Output of a DFT surrogate for possibly hypothetical materials (not calculations):

We ran ML-r2SCAN+rVV10 shifted to the HSE06 gap on triclinic C18H14Br4Cl2Ga6 [#2] and found that its refractive index at 589 nm is 1.9.

When tetragonal CsW2AmO8 [#119] is calculated with ML-r2SCAN shifted to the HSE06 gap, the refractive index at 589 nm is 1.8.

When orthorhombic Ba2Al2NCl7 [#71] is calculated with ML-r2SCAN+U shifted to the HSE06 gap, the refractive index at 589 nm is 1.8.

We ran ML-r2SCAN+rVV10 shifted to the HSE06 gap on tetragonal NaSmSnSe4 [#82] and found that its refractive index at 589 nm is 2.8.

We ran ML-r2SCAN+rVV10 shifted to the HSE06 gap on monoclinic HfN2Br2 [#12] and found that its refractive index at 589 nm is 2.0.

When monoclinic PuTlS3 [#8] is calculated with ML-r2SCAN+rVV10 shifted to the HSE06 gap, the refractive index at 589 nm is 3.2.

We ran ML-r2SCAN+rVV10 shifted to the HSE06 gap on rhombohedral CsNa2NpBr6 [#146] and found that its refractive index at 589 nm is 1.7.

We ran ML-r2SCAN+U shifted to the HSE06 gap on Co7Mn5O18 [P1] and found that its refractive index at 589 nm is 2.8.

We ran ML-r2SCAN+U+rVV10 shifted to the HSE06 gap on trigonal Mo3SCl7 [#156] and found that its refractive index at 589 nm is 2.3.

When Cs2LiGdBr6 [P21/m] is calculated with ML-r2SCAN+rVV10 shifted to the HSE06 gap, the refractive index at 589 nm is 1.8.

When rhombohedral HfTi2Cu4GeO12 [#146] is calculated with ML-r2SCAN+U shifted to the HSE06 gap, the refractive index at 589 nm is 2.3.

When rhombohedral ordered Cs2K0.5Li0.5GaCl6 [#166] is calculated with ML-r2SCAN shifted to the HSE06 gap, the refractive index at 589 nm is 1.7.

When C13H10Cl2O6Te [P-1] is calculated with ML-r2SCAN+rVV10 shifted to the HSE06 gap, the refractive index at 589 nm is 2.0.

When CsPPtSO8 [P-1] is calculated with ML-r2SCAN shifted to the HSE06 gap, the refractive index at 589 nm is 1.8.

We ran ML-r2SCAN+U+rVV10 shifted to the HSE06 gap on tetragonal Cs2FeCl4 [#139] and found that its refractive index at 589 nm is 1.7.

When cubic RbSbO3 [#201] is calculated with ML-r2SCAN shifted to the HSE06 gap, the refractive index at 589 nm is 1.8.